Rough figures, taken from calculations and perturbed at random

Q: What does approximate HSE06 give for Si on the Al site next to a vacant Al site in θ-Al2O3 (remark: the host may rearrange around Si_Al–v_Al(-1))?
A: The transition level for -1/-2 relative to the VBM is 1.63 eV.

Q: What does approximate HSE06 give for a single Cu atom replacing Zn next to an empty Zn lattice site in wurtzite ZnO?
A: The -1/-2 thermodynamic level (from VBM) is 1.36 eV.